Within an ML model of a learned potential, a-SiAlLaOx (Si:Al:La = 61:30:9) is found to have a density of 2.7 g/cm^3.